{"formula": "In5AgSr4", "sg": "No. 123", "xc": "ML-r2SCAN meta-GGA", "small-sphere absorption in water over the 400–700 nm range [μm²/μm³]": 27}